Machine-learning estimates, not calculations

| Crystal | Method | Remark | Ideal work of separation (W_sep) [J m-2] |
|---|---|---|---|
| rhombohedral InSe(0001) grown on rhombohedral NiBr2(0001) | ML-estimated r2SCAN+rVV10 | - | 0.2 |
| cubic ZrIr3(100) grown on cubic MgAu(111) | ML-estimated r2SCAN+rVV10 | - | 3.5 |
| tetragonal CoSn2(100) grown on hexagonal Ru(10-10) | ML-estimated r2SCAN+rVV10 | - | 3 |
| P-6m2 MoC(10-10) on P-1 HfZrO4(110) [baddeleyite (110)] | ML-estimated r2SCAN+rVV10 | this method failed a lab check: work of separation | 1.41 |